In(101) coating on Ta$_{3}$N$_{5}$(011) (pseudobrookite type); ML-r2SCAN+rVV10 (remark: this method failed a lab check); work of separation 0.8 J m⁻²
Th$_{4}$CN$_{3}$ [No. 139]; ML-r²SCAN; electron-phonon resistivity at 300 K 19 micro-ohm cm